Na3Be2Zn14As6P11 [No. 166] was studied in ML-DD-r2SCANH with spin-orbit coupling, where its difference between the lowest direct and fundamental band gaps (E_dir − E_g) in DD-r2SCANH equals 0.151 eV.
Ag4Sn4Sc [No. 139] was studied in ML-r²SCAN, where its C13 equals 61 GPa.
Mn8As6O19 [I23] was studied in ML-r²SCAN, where its ρ equals 4.66 g cm⁻³.
CsNb(PO4)2 [No. 15] was studied in ML-r²SCAN, where its energy difference between the first and second conduction bands equals 0.04 eV.
Within ML-r²SCAN, Mg6AlInNi3Ag [No. 11] is found to have a bare intraband plasma frequency ħω_p of 5.15 eV.
Within ML-r2SCAN+U and HSE06, Be3Mn4Co3O12Se [No. 218] is found to have a Δn of 0.003.
Ir3MoGe4 [No. 6] was studied in ML-r²SCAN, where its C33 equals 302 GPa.
Within ML-r2SCAN shifted to the HSE06 gap, La5In2HN6O [No. 62] is found to have an index of refraction at 589 nm of 2.93.